Learned estimates of DFT results for real and hypothetical materials

crystal & space group & system & method & remark & result \\
\hline
Ba3ZnTiWO9 & P63mc & - & ML-r2SCAN meta-GGA & - & isochoric specific heat at 298 K 0.353 J/(g K) \\
Na2(SH)Br & P42/nmc & - & ML-r2SCAN meta-GGA & - & r2SCAN gap without the coupling 4.14 eV \\
MgP2 & Pna21 & - & ML-r2SCAN + spin-orbit coupling & - & valence spin splitting 0.00 meV \\
NdCuS2 & P21/c & S-site F (F_S) & ML-r2SCAN with HSE06 band edges & further charges may be stable; 4f levels left out & transition level below conduction band (+1/0) 0.00 eV \\